Mg₃MoO₆ (R-3), (21-34) surface plane by ML-r2SCAN meta-GGA -> ionisation energy 5.9 eV